Surrogate-model predictions

Compound & Space group & System & Theory & Remark & Result \\
\hline
4H-SiC & P63mc & P on C's site next to S on Si's site & ML-predicted HSE & shallow levels aren't counted & double donor level (+2/+1) above Ev 1.28 eV \\
monoclinic Ga2O3 & - & K_{Ga}-V_{Ga} complex & ML-estimated HSE & - & pairing energy for (K_{Ga}-V_{Ga})^{0} from K_{Ga}^{-1} + V_{Ga}^{+1} (positive = bound) 2.7 eV \\
baddeleyite-type HfO2 & - & Be_{i}-F_{i} complex & ML-HSE & - & pairing energy for (Be_{i}-F_{i})^{+2} from Be_{i}^{+2} + F_{i}^{0} (positive = bound) 0.29 eV \\
C & Fd-3m & Al migration by the interstitial mechanism, diamond-cubic, charge -1 & ML-estimated HSE & - & migration barrier 3.64 eV \\
wurtzite GaN & - & Zr hopping between interstitial positions, 2+ charge state & ML-r²SCAN & - & migration barrier 1.62 eV \\
wurtzite ZnO & P63mc & Hf on Zn's site next to a vacancy of Zn & estimated HSE & - & pairing energy for Fermi energy at mid-gap (positive = bound) 2.23 eV \\
BeO & P63mc & Ti migration by the vacancy mechanism, wurtzite, on Be's site, paired with a vacancy of Be, charge 0 & ML-estimated r²SCAN & - & migration barrier 2.4 eV \\
hexagonal La2O3 & P-3m1 & Mg on La's site next to interstitial N & ML-predicted HSE & - & pairing energy for neutral pair from neutral constituents (positive = bound) 2.53 eV \\
bixbyite In2O3 & Ia-3 & interstitial K next to interstitial O & ML-HSE & - & pairing energy for Fermi level at the host's own trapped hole's level (positive = bound) -0.71 eV \\
2H-AlN & - & Na_{Al}-V_{Al} complex & surrogate HSE & - & pairing energy for (Na_{Al}-V_{Al})^{-5} from Na_{Al}^{-2} + V_{Al}^{-3} (positive = bound) -1.98 eV \\
alpha-quartz SiO2 & P3221 & Ag on Si's site next to Y on Si's site & ML-HSE & - & pairing energy for Fermi energy at mid-gap (positive = bound) -0.09 eV \\
rock-salt MgO & - & C_{Mg}-V_{Mg} complex & surrogate HSE & shallow levels aren't counted & double donor level (+2/+1) above Ev 0.12 eV \\
diamond cubic Si & - & Zr_{Si}-Cu_{i} complex & ML-predicted HSE & - & pairing energy for neutral pair from neutral constituents (positive = bound) 0.26 eV \\
zinc-blende GaAs & - & Li_{i}-O_{i} complex & ML-HSE & - & pairing energy for (Li_{i}-O_{i})^{+1} from Li_{i}^{+1} + O_{i}^{0} (positive = bound) 0.26 eV \\
corundum Al2O3 & - & W hopping between interstitial positions, 1+ charge state & estimated r²SCAN & - & migration barrier 2.81 eV \\
ordered Hf0.5Zr0.5O2 & Pc, #7 & K_{Hf}-Ta_{Hf} complex, an ordered alloy & estimated HSE & - & pairing energy for (K_{Hf}-Ta_{Hf})^{-6} from K_{Hf}^{-3} + Ta_{Hf}^{-3} (positive = bound) -0.86 eV \\
m-ZrO2 & - & Ag_{Zr}-Be_{i} complex & estimated HSE & - & pairing energy for neutral pair from neutral constituents (positive = bound) 7.57 eV \\
rutile SnO2 & - & F_{O}-P_{O} complex & ML-HSE & - & pairing energy for (F_{O}-P_{O})^{+6} from F_{O}^{+1} + P_{O}^{+5} (positive = bound) -1.19 eV \\
rutile GeO2 & P42/mnm, #136 & K_{Ge}-Na_{i} complex & ML-estimated HSE & - & pairing energy for (K_{Ge}-Na_{i})^{+2} from K_{Ge}^{+1} + Na_{i}^{+1} (positive = bound) 0.22 eV \\
diamond-cubic Ge & - & vanadium hopping between interstitial positions, neutral charge state & surrogate r²SCAN & - & migration barrier 0.96 eV \\
bixbyite Y2O3 & - & diffusion of O-site Se via O vacancies, 2+ charge state & ML-estimated HSE & - & migration barrier 2.11 eV \\
tetragonal SnO & - & Pt hopping between interstitial positions, 2+ charge state & ML-HSE & - & migration barrier 1.1 eV \\
cubic BN & - & F_{N}-Sn_{B} complex & surrogate HSE & - & pairing energy for (F_{N}-Sn_{B})^{+2} from F_{N}^{+1} + Sn_{B}^{+1} (positive = bound) 0.6 eV \\
β-Si3N4 & P63/m & B on Si's site next to Zr on Si's site & estimated HSE & - & pairing energy for (B_{Si}-Zr_{Si})^{-1} from B_{Si}^{-1} + Zr_{Si}^{0} (positive = bound) 0.35 eV \\